Estimated by a model fitted to DFT

cubic YIr<sub>2</sub>(100)/tetragonal TiAl<sub>3</sub>(001) was studied in estimated r²SCAN+rVV10, where its work per unit area to separate the interface into two free surfaces equals 4.64 J/m^2.